Machine-learning estimates, not calculations

We ran ML-r2SCAN+rVV10 on BiInO<sub>3</sub>(110) (Pna2<sub>1</sub>)/GeTe(100) (Fm-3m) and found that its work of separation W<sub>sep</sub> is 0.64 J m⁻².

When PdCoO<sub>2</sub>(0001) (R-3m)/FeAl<sub>3</sub>Si<sub>2</sub>(110) (Pbcn) is calculated with ML-r2SCAN+rVV10, the work of separation W<sub>sep</sub> is 5.13 J m⁻².

When P-421c Pd4Se(100) on R3c BiFeO3(11-20) is calculated with ML-r2SCAN+rVV10 (remark: this method failed a lab check: work of separation), the work of separation W<sub>sep</sub> is 1.69 J m⁻².

We ran ML-r2SCAN+rVV10 on R-3m PdCoO2(01-12) on Fm-3m Pt(110) and found that its work of separation W<sub>sep</sub> is 2.56 J m⁻².